| formula | space group | case | method | remark | result |
|---|---|---|---|---|---|
| MgSnAs2 (magnesium tin arsenide) | I-42d | As vacancy | ML-DD-RSH-CAM | further charges may be stable | acceptor ionization energy (-/0) 0.98 eV |
| SmCo3Ni2 intermetallic | P6/mmm | - | ML-r2SCAN | - | ρ(300 K) 20.7 μΩ·cm |
| Sc7TiV7O28(CO4) | Fmm2 | - | ML-r2SCAN | - | bulk elastic modulus 160 GPa |
| BaBi2O4 (barium bismuth oxide) | C2/m | substitutional Sn impurity at the Bi site | ML-HSE06 | further charges may be stable | trap level E_t − E_v (0/+) 1.97 eV |